Machine-learning estimates, not calculations

{"formula": "orthorhombic SrSn(010) with a γ′-Cu₃Al(100) overlayer", "xc": "surrogate r2SCAN+rVV10", "work of separation [J m⁻²]": 1.36}